Surrogate-model predictions for real and hypothetical materials (not calculations).

We ran ML-r²SCAN+rVV10 on amorphous Si55N30B15 oxide (remark: a learned potential made the glass) and found that its formation energy is -2.5 eV/atom.
We ran ML-r²SCAN+rVV10 on glassy Ag23Ge28S29Sb20 (remark: a learned potential made the glass) and found that its formation energy is 0.0 eV/atom.
When glassy La0.91Te0.09O1.545 is calculated with ML-r²SCAN+rVV10 (remark: a learned potential made the glass), the formation energy is -3.4 eV/atom.
When amorphous Hf88Ge7Si5 oxide is calculated with ML-r²SCAN+rVV10 (remark: a learned potential made the glass), the formation energy is -3.6 eV/atom.
When melt-quenched amorphous B24Ni76 (mass density 3.020 g cm⁻³) is calculated with ML-r²SCAN+rVV10 (remark: a learned potential made the glass), the formation energy is 0.2 eV/atom.
We ran ML-r²SCAN+rVV10 on glassy BAlLaOxNy (B:Al:La = 40:35:25, O:N = 64:36) (remark: a learned potential made the glass) and found that its formation energy is -2.4 eV/atom.
When glassy Sn0.67Al0.2W0.13O2.03 is calculated with ML-r²SCAN+rVV10 (remark: a learned potential made the glass), the formation energy is -2.1 eV/atom.
We ran ML-r²SCAN+rVV10 on glassy SiNbOxNy (Si:Nb = 93:7, O:N = 45:55) (remark: a learned potential made the glass) and found that its formation energy is -1.8 eV/atom.